Q: What does ML-r2SCAN and HSE06 give for CO2S2Sr2 (Pnma, no. 62)?
A: The static k value is 8.

Task: estimate the ML-HSE06 result for HgO4Te (P2/c, no. 13).
Answer: static k value 10

Q: What does ML-r²SCAN give for B2BiCaGaS7 (Cmm2, no. 35)?
A: The static k value is 21.

Task: estimate the ML-r2SCAN and r2SCAN+rVV10 result for C2CaF9O6S2 (P-1, no. 2).
Answer: static k value 3.6

Q: What does ML-r2SCAN+U, with HSE06's ε∞ give for AlFeO8V2 (P-1, no. 2)?
A: The static k value is 16.

Q: What does ML-r²SCAN give for Mg3(BO3)2 (P-1)?
A: The static k value is 8.

Task: estimate the ML-r2SCAN and r2SCAN+rVV10 result for CaIn2Te4 (I-42m, no. 121).
Answer: static k value 12

Q: What does ML-HSEsol give for Ba2GeLi2MgSe7 (P-1, no. 2)?
A: The static k value is 13.

Task: estimate the ML-r²SCAN result for F7LaZr (P21, no. 4).
Answer: static k value 8

Task: estimate the ML-r²SCAN result for CaO8V2Zr (C2/m, no. 12).
Answer: static k value 15

Task: estimate the ML-r2SCAN+U and HSE06 result for AgFe5O8 (P4332, no. 212).
Answer: static k value 17

Q: What does ML-r²SCAN give for Na6O6Te (R-3, no. 148)?
A: The static k value is 8.

Task: estimate the ML-r²SCAN result for INa (P63/mmc, no. 194).
Answer: static k value 6.0

Task: estimate the ML-r2SCAN+U and HSE06 result for Ca2MnO6Sb (P1, no. 1).
Answer: static k value 15

Q: What does ML-r2SCAN and r2SCAN+rVV10 give for Ba4STe3 (P2/c, no. 13)?
A: The static k value is 12.

Task: estimate the ML-r²SCAN result for Cs3PSnTe2 (P21/c, no. 14).
Answer: static k value 9

Task: estimate the ML-r2SCAN and r2SCAN+rVV10 result for LiMgSb (P4/nmm, no. 129).
Answer: static k value 15

Task: estimate the ML-r²SCAN result for CaYCuO3 (P21/m).
Answer: static k value 12

Q: What does ML-r²SCAN give for Sc2Hf2O7 (P21)?
A: The static k value is 23.

Task: estimate the ML-r2SCANh result for AgAs2Ga3Se2 (P3221, no. 154).
Answer: static k value 12

Task: estimate the ML-r2SCAN0 result for CuHo2O4 (Immm, no. 71).
Answer: static k value 13

Q: What does ML-r2SCAN and r2SCAN+rVV10 give for C2S2Si3 (I41/amd, no. 141)?
A: The static k value is 9.

Task: estimate the ML-r²SCAN result for Fe2O12S3 (R-3, no. 148).
Answer: static k value 10

Q: What does ML-r²SCAN give for Ca2HoO6Sb (P21/c, no. 14)?
A: The static k value is 18.